Values estimated by a neural network for known or invented materials (not first-principles results)

ML-r²SCAN run on Ag5GaAl6 [C2/m] finished: Poisson ratio = 0.357
ML-r²SCAN+U run on LuTiO4 [Cmmm] finished: Poisson ratio = 0.324
ML-r²SCAN run on CoIr3 [Pmmn] finished: Poisson ratio = 0.302
ML-r²SCAN run on Sc4Bi6As6Ir9S3 [P3m1] finished: Poisson ratio = 0.321
ML-r²SCAN run on Sc4HfFe5 [P4/mmm] finished: Poisson ratio = 0.321
ML-r²SCAN run on Y2MnPt2 [Immm] finished: Poisson ratio = 0.349
ML-r²SCAN run on LuRh2Sn [Fm-3m] finished: Poisson ratio = 0.384
ML-r²SCAN run on Te3Si2O6 [I4/mmm] finished: Poisson ratio = 0.295
ML-r²SCAN run on SrNiAuZn2 [P4/nmm] finished: Poisson ratio = 0.380
ML-r²SCAN run on CaPd2Ga2 [P4/nmm] finished: Poisson ratio = 0.405
ML-r²SCAN+rVV10 run on KPb3Te4 [Cmmm] finished: Poisson ratio = 0.315
ML-r²SCAN+rVV10 run on Li2P2S6 [Immm] finished: Poisson ratio = 0.271